All results below come from a machine-learned surrogate that estimates what the named method would give; none is a calculation or measurement. Some random noise has been added.

For the B–Be complex (B_i–Be_Si) in zinc-blende Si0.5Ge0.5 (F-43m, cubic, alloy in an ordered configuration), the Eb (positive = bound) for neutral pair from neutral constituents expected from ML-predicted HSE06 is 1.8 eV.
In this work, the segregation energy (minimum dopant energy over interface sites minus its energy within the semiconductor) for Cl at an interstitial site at the VIr₃/Ge(001) interface (remark: an idealized interface) at the ML-predicted r2SCAN level is -1.6 eV.
Property: relaxed film-substrate work of separation; system: Sn(100) in contact with Ta₂O₅(100) across an interface containing a sheet density of 5.6e14 Cl atoms per cm² (remark: not checked against measurements); ML-predicted r2SCAN value: 0.1 J m⁻².
The ML-predicted r2SCAN+rVV10 number for the impurity-modified work of separation of the Cr(110)-on-baddeleyite-structured HfO₂(-111) interface carrying S at 0.14 monolayer coverage (remark: this method failed a lab check: a work of adhesion's change between two substrates) is 0.81 J m⁻².
The ML-predicted r2SCAN result for the work of separation (relaxed, with the impurity staying on whichever surface gives the lower energy) of the Pd(111)/Pt-terminated PtCoO₂(0001) boundary decorated with O at 8.3 atoms per nm² (remark: not checked against measurements) is 2.5 J m⁻².
For a F_Ge-v_Ge pair in zincblende Si₀.₅Ge₀.₅ (F4̄3m, an ordered alloy), ML-predicted HSE06 gives the binding energy (positive if they attract) (between neutral defects) as 1.84 eV.
The ML-predicted HSE06 prediction for the binding energy (positive if they attract) (between neutral defects) of the manganese-rhenium pair (MnW–ReW) in 2H-tungsten disulfide is 0.6 eV.
For a defect pair of Be on a lattice site and a W interstitial defect in diamond cubic elemental silicon, ML-predicted HSE06 gives the binding energy (positive if they attract) (between neutral defects) as about 2.1 eV.
The ML-predicted r2SCAN result for the relaxed work of separation of a layer of Nb(110) on a substrate of SnO₂(100) with an amount of B equivalent to 0.42 ML sandwiched between them (remark: not checked against measurements) is 2.2 J m⁻².
